Learned estimates of DFT results for real and hypothetical materials (not calculations).

ML-r2SCAN+rVV10 run on ordered MgTe0.5Se0.5 in #122, (102) slab finished: energy of occupied surface states above the valence band maximum = 0.208 eV
ML-r²SCAN run on SrCd(PO4)F in #19, (001) slab finished: energy of occupied surface states above the valence band maximum = 0.238 eV
ML-r²SCAN run on TmSeO4Br in #2, (010) slab finished: energy of occupied surface states above the valence band maximum = 0.143 eV
ML-r²SCAN run on SmTiO2N in Pmn21, (120) surface finished: energy of occupied surface states above the valence band maximum = 0.184 eV